Machine-learning estimates, not calculations

We ran ML-estimated HSE06 on Mn at an interstitial site and substitutional Al on the Ti site side by side in rutile TiO2 (remark: shallow levels aren't counted) and found that its transition level above valence band (+4/+3) is 0.25 eV.

We ran estimated HSE06 on the F_O-Sn_Si pair in orthorhombic Si2N2O (remark: shallow levels aren't counted) and found that its transition level above valence band (-1/-3) is 5.94 eV.

We ran ML-predicted HSE06 on Fe at an interstitial site paired with a single F atom replacing Te at nearest-neighbour distance in zinc-blende CdTe and found that its reaction energy gain for F_Te(-1) + Fe_i(0) → F_Te–Fe_i(-1) is 0.59 eV.

When the P-on-O substitution directly beside the O vacancy in monoclinic HfO2 is calculated with ML-HSE06, the binding energy of the neutral pair is 2.7 eV.

We ran ML-estimated HSE06 on an Y_Ga substitution paired with a lithium atom at an interstitial site in β-Ga2O3 (space group C2/m) and found that its binding energy at E_F = mid-gap is 0.07 eV.

We ran ML-predicted HSE06 on a complex of In at a Zn site and Mg in place of one Zn atom in wurtzite ZnO and found that its binding energy (positive if they attract) (In_Zn(+1) + Mg_Zn(0) → In_Zn–Mg_Zn(+1)) is -0.01 eV.

When Cl_int^-1 in Ge (space group Fd-3m) (diamond-cubic) is calculated with ML-estimated HSE06, the migration barrier is 1.28 eV.

We ran ML-HSE06 on one C atom in place of a host Al atom in the first coordination shell of the Re_Al substitutional defect in α-Al2O3 and found that its complex binding energy, C_Al(+1) + Re_Al(+4) → C_Al–Re_Al(+5) is -0.29 eV.

We ran ML-predicted HSE06 on the +2 state of Sr in interstitial configuration in SnO2 (rutile) and found that its long-range migration barrier is 0.58 eV.

We ran ML-estimated HSE06 on substitutional Se on the O site paired with the V_Ge defect at nearest-neighbour distance in α-quartz GeO2 and found that its binding energy when E_F lies at the host's own trapped hole's level is 7.3 eV.

When zinc on the gallium site beside cadmium at a gallium site in wurtzite GaN (space group P63mc) is calculated with ML-predicted HSE06, the binding energy (positive if they attract) (between neutral defects) is 0.36 eV.

When a complex of the Sn_Zr substitutional defect and a single Ga atom replacing Zr at nearest-neighbour separation in monoclinic ZrO2 is calculated with ML-estimated HSE06, the binding energy for Ga_Zr(0) + Sn_Zr(0) → Ga_Zr–Sn_Zr(0) is 0.19 eV.